{"formula": "BiAsSe₃", "sg": "P2₁/c", "xc": "ML-hybrid DFT (HSE06)", "electronic polarizability α_e [Å³ per formula unit]": 27.1}